Within ML-r²SCAN, B2 N1 Zr6 in Fm-3m, #225 is found to have a formation energy of -0.69 eV per atom.

Within ML-r2SCAN+rVV10 with HSE06 band edges, the ZrO2(001) (tetragonal zirconia type)–Bi(0001) interface is found to have an electron barrier of 1.27 eV.

The (110) surface of MgCu2O3 in Immm (from the bulk band edges) was studied in ML-r2SCAN+U, where its ionization energy equals 5.06 eV.

TaPtCu4 in F-43m was studied in ML-r²SCAN, where its formation energy equals -0.18 eV per atom.